Learned estimates of DFT results for materials that may not exist (not simulated directly)

cubic Ta3WCo12 (Im-3m, no. 229) | ML-r²SCAN | intraband plasma frequency 3.13 eV